Estimates, from a fitted model

# ML-estimated fundamental band gap [eV]; ML-estimated formation enthalpy [eV/atom]
HfSe0.87S1.13: 1.60 -1.65
K0.9NiAsH0.1O4: 3.64 -1.67
Zn3Li2Se4O12: 4.97 -1.43
Cs2Ru2Br3Cl3 (Pm-3m, No. 221): 1.60 -1.19
ZnLuCsO3: 4.40 -2.62
ZrNa2TeO6 (Pnn2, No. 34): 3.72 -2.31
TiAg3LiS4: 2.07 -0.78
CoRe1.4Mn0.6O8: 1.97 -1.53
PbGa4Ba4Se12: 2.13 -1.37
KFe0.1As0.9Se2: 1.52 -0.68
Al0.68In0.32As0.23Sb0.77: 1.28 -0.28
CuAlCe3S7: 2.08 -1.96
C4H19Rb19Cd7N4Se19: 2.38 -0.65
K0.83Cs0.17CrF4: 4.06 -3.09
Mg0.99In0.01O: 7.37 -3.11
K4Ge3 (Cmcm): 1.03 -0.27
Fe2Ba2RbN3 (C2/c, No. 15): 0.68 -0.58
Cd0.03Zn0.97Sc2Te4: 0.62 -1.16
LiGa0.5Al0.5Te2 (I-42d, No. 122): 2.31 -0.77
Zn0.96Ba0.04S: 3.54 -1.09
KBe3.99Zn0.01As3: 1.35 -0.37
Ag3Lu2Y6Rb3O15: 3.56 -2.95
VGeSe3: 0.85 -0.63
Sr0.2Ca0.8Te: 3.49 -1.90